Within ML-r2SCAN, Hf and Ti on each other's sites in Hf7Ti2B2N13 [Pm] (charge: 0) is found to have a ΔE for site exchange of a nearby atom pair of -0.46 eV.
Within an ML model of the study of a defect (r2SCAN, against HSE06's band edges), a H interstitial defect (H_i) in CuHg2AlSe4 [I-4, tetragonal] (remark: further charges may be stable) is found to have a defect formation energy E_f (E_F at midgap, most favorable chemical potentials) of 1.13 eV.